ordered Hf0.5Zr0.5BeAu4 (#25) / ML-r2SCAN / ρ0 × λ 17.7 ×10⁻¹⁶ Ω m²
Y5Ag (#12) / ML-r2SCAN / ρ0 × λ 25.3 ×10⁻¹⁶ Ω m²